These calculated values have been blurred a little, so none is exact.

With exchange and correlation described by approximate HSE06+SOC, the VBM of In0.4375Al0.5625P relative to In0.25Al0.25Ga0.5As for the InxAl1−xP (x = 0.4375)/In0.25Al0.25Ga0.5As heterojunction on a (110) GaAs substrate is about -1.0 eV.
The table lists the approximate dielectric-dependent hybrid+SOC VBM of β-Al1.5Ga0.5O3 relative to β-Al0.75Ga1.25O3 for the β-(AlxGa1−x)2O3 (x = 0.75)/β-(AlxGa1−x)2O3 (x = 0.375) heterojunction on a (010) β-Al0.25Ga1.75O3 substrate (remark: this method failed a lab check: barrier for holes) as about -0.2 eV.
For In0.875Al0.125As0.625P0.375/InP on InP(001), the VBM of In0.875Al0.125As0.625P0.375 relative to InP at the approximate HSE06+SOC level of theory is 0.0 eV.
In this work, the VBM of Ge relative to Al0.125Ga0.875As for the Ge/AlxGa1−xAs (x = 0.125) heterojunction on a (110) GaAs substrate at the approximate HSE06+SOC level is about 1.0 eV.
As for InAs0.625P0.375/GaSb on GaSb(001), the VBM of InAs0.625P0.375 relative to GaSb with approximate HSE06+SOC comes out at -0.64 eV.
The VBM of In0.875Al0.125As relative to AlP0.1875Sb0.8125 for the InxAl1−xAs (x = 0.875)/AlP1−xSbx (x = 0.8125) heterojunction on a (001) Al0.9375Ga0.0625Sb substrate, according to approximate HSE06+SOC, is about -0.1 eV.
Within approximate HSE06+SOC, the VBM of In0.875Ga0.125As0.375P0.625 relative to InP for the In0.875Ga0.125As0.375P0.625/InP heterojunction on a (001) InP substrate comes to 0.0 eV.
The approximate HSE06+SOC functional places the VBM of AlAs0.625Sb0.375 relative to Al0.3125Ga0.6875As0.8125Sb0.1875 for the AlAs1−xSbx (x = 0.375)/Al0.3125Ga0.6875As0.8125Sb0.1875 heterojunction on a (001) InP substrate at -0.40 eV.
Approximate HSE06+SOC VBM of Hg0.5Zn0.5S relative to GaAs for Hg0.5Zn0.5S/GaAs on GaAs(110): -1.14 eV.
With exchange and correlation described by approximate HSE06+SOC, the VBM of In0.0625Al0.9375As relative to In0.0625Al0.9375As0.5P0.5 for In0.0625Al0.9375As/In0.0625Al0.9375As0.5P0.5 on GaAs(001) is about 0.30 eV.
Applied to the Hg0.4375Mg0.5625S0.75Te0.25/MgSe1−xTex (x = 0.0625) heterojunction on a (001) InP substrate, approximate HSE06+SOC gives the VBM of Hg0.4375Mg0.5625S0.75Te0.25 relative to MgSe0.9375Te0.0625 as 0.61 eV.
For the β-AlxIn1−xGaO3 (x = 0.75)/β-Al1.25In0.25Ga0.5O3 heterojunction on a (001) β-Ga2O3 substrate (remark: this method failed a lab check: barrier for holes), approximate dielectric-dependent hybrid+SOC gives the VBM of β-Al0.75In0.25GaO3 relative to β-Al1.25In0.25Ga0.5O3 as about 0.2 eV.
According to approximate HSE06+SOC, the VBM of AlSb relative to In0.3125Al0.6875As0.25Sb0.75 for the AlSb/In0.3125Al0.6875As0.25Sb0.75 heterojunction on a (001) GaSb substrate equals about 0.0 eV.
